| Formula | Symmetry | Method | Reflectance at the dip minimum [%] |
|---|---|---|---|
| CaAlSb | #62 | ML-r²SCAN | 45.1 |